# Machine-learning estimates for possibly hypothetical materials

Task: estimate the ML-r²SCAN, quasi-harmonic to first order result for GdGaO3 [P63cm].
Answer: mean linear thermal expansion at 300 K by r2SCAN 7 10⁻⁶/K

Q: What does ML-r²SCAN+rVV10 with HSE06 band edges give for the Ti3AlC(110) [Pm-3m]/Ba2ZnN2(001) [I4/mmm] contact (remark: this method failed a lab check)?
A: The electron barrier is 0.2 eV.

Q: What does ML-HSE06 give for orthorhombic Ba4Ti2SnO10 [No. 64]?
A: The predicted band gap is 4.6 eV.

Task: estimate the ML-r2SCAN result for rhombohedral W3TeO12(01-12) [No. 148] (from the bulk band edges).
Answer: ionization potential 9.2 eV

Task: estimate the ML-RPBE result for the (100) surface of MnCoSi2 [P21].
Answer: adsorption energy of S by RPBE -1.0 eV

Q: What does ML-r²SCAN+rVV10 give for the FeGa2S4 bilayer (remark: this method failed a lab check)?
A: The work of separation is 0.26 J/m².

Q: What does ML-r2SCAN give for tetragonal Ag2ZnIn2S5(001) [No. 122]?
A: The ionization potential is 5.6 eV.

Task: estimate the ML-r2SCAN result for Ho2HfSe5 [C2221] (at 300 K).
Answer: isotopically pure lattice thermal conductivity 1.7 W/(m K)

Q: What does ML-r²SCAN+rVV10 give for cubic Rb2LiInCl6 [No. 225]?
A: The shear modulus is 16 GPa.

Task: estimate the ML-r2SCAN result for tetragonal Zr2ReIr(201) [No. 123].
Answer: work function 3.7 eV

Q: What does ML-r²SCAN+rVV10 give for the NaTaO3(001) (orthorhombic perovskite structure)/Mg(0001) interface (remark: this method failed a lab check)?
A: The work of separation is 1.0 J/m².

Task: estimate the ML-r²SCAN+rVV10 result for a-Si0.43Hf0.41La0.16O1.92 (remark: a learned potential made the glass).
Answer: formation energy -3.4 eV/atom